Estimates for ideal, clean interfaces

Ga(010) on B-ended ScB2(0001) (aluminium diboride structure) | surrogate r2SCAN+rVV10 (remark: this method has passed no lab check, and failed one on pairs that react) | work of separation 3.1 J/m²
Hf$_{3}$Si$_{2}$(100) (P4/mbm)/HfMo$_{2}$(110) (Fd$\bar{3}$m) | surrogate r2SCAN+rVV10 | work of separation 4.2 J/m²
dimolybdenum nitride (001) (I4$_{1}$/amd)/bismuth selenide (0001) (R$\bar{3}$m) | surrogate r2SCAN+rVV10 (remark: this method failed a lab check: work of separation) | work of separation 1.4 J/m²